ML-r²SCAN predicts that Ca24Ru5MoS36 (calcium ruthenium molybdenum sulfide) (space group #147) has a net magnetization of 0.016 μB/atom.
ML-r2SCAN+rVV10 predicts that Ba4Y2Ga2Ge2S13 (space group #14) has a θD of 282 K.